Estimated by a model fitted to DFT

According to ML-predicted HSE06, Ga on Al's site next to interstitial Cr in α-Al2O3 (remark: shallow levels aren't counted) has a ε(+2/+1) measured down from the conduction band edge of 4.65 eV.